Learned estimates of DFT results for real and hypothetical materials (not simulated directly):

We ran ML-r²SCAN on the (11-20) surface of CuCaF4 (space group P31m) and found that its valence band maximum below the vacuum level is 6.93 eV.

We ran ML-r²SCAN on the (010) surface of CuGa2S3I (space group Cm) and found that its valence band maximum below the vacuum level is 5.55 eV.

We ran ML-r2SCAN+rVV10 on the (11-20) surface of Sr3V2NO9F3 (space group P3m1) and found that its valence band maximum below the vacuum level is 6.62 eV.

We ran ML-r²SCAN on the (11-1) surface of KSrCaGeN3 (space group C2/c) and found that its valence band maximum below the vacuum level is 2.29 eV.

We ran ML-r2SCAN+rVV10 on the (012) surface of Ba2Sn3Te6Se9 (space group P21/m) and found that its valence band maximum below the vacuum level is 4.95 eV.

When the (110) surface of Ba2ZnWO6 (space group Fm-3m) is calculated with ML-r2SCAN+U, the valence band maximum below the vacuum level is 5.90 eV.

When the (210) surface of Lu6Zn5Co4O20 (space group Fd-3m) is calculated with ML-r²SCAN, the valence band maximum below the vacuum level is 4.59 eV.

When the (010) surface of SrYNb2O3N3 (space group Pm) is calculated with ML-r²SCAN, the valence band maximum below the vacuum level is 4.54 eV.